Machine-learning estimates, not calculations

GaN (gallium(III) nitride), vacancy–Cu complex (V_Ga–Cu_i) | ML-HSE06 (remark: shallow levels aren't counted) | transition level ε(0/+) measured from the VBM: 0.55 eV
ferroelectric orthorhombic hafnium dioxide, Re–Sn complex (ReHf–SnHf) | surrogate HSE06 | binding energy E_b (positive means attraction) for Fermi energy at the conduction band edge: -0.94 eV
fluorite calcium difluoride, O–Se complex (OF–SeF) | ML-predicted HSE06 | binding energy E_b (positive means attraction) for O_F^{0} + Se_F^{0} ⇌ (O_F–Se_F)^{0}: 1.73 eV
ZnTe (zinc telluride), migration of the Cu interstitial, neutral charge state | estimated r²SCAN | migration barrier: 0.28 eV